Calculated results with some random noise added

monoclinic Ga2O3, Be–vacancy complex (Be_{Ga}–V_{O}) by approximate hybrid DFT (HSE06) => binding energy (positive if they attract) (Be_Ga(-1) + v_O(+2) → Be_Ga–v_O(+1)) 1.79 eV
monoclinic HfO2 [#14], In–In complex (In_{Hf}–In_{Hf}) by approximate hybrid DFT (HSE06) => binding energy (positive if they attract) (between neutral defects) 1.36 eV
monoclinic ZrO2 [P21/c], F on O's site next to interstitial H by approximate hybrid DFT (HSE06) => binding energy (positive if they attract) (between neutral defects) 2.7 eV
BN [#216], C–vacancy complex (C_{B}–V_{B}) by approximate hybrid DFT (HSE06) => binding energy (positive if they attract) (C_B(+1) + v_B(-2) → C_B–v_B(-1)) 1.76 eV
w-AlN, Be–C complex (Be_{Al}–C_{N}) by approximate hybrid DFT (HSE06) => binding energy (positive if they attract) (Be_Al(-1) + C_N(0) → Be_Al–C_N(-1)) 0.29 eV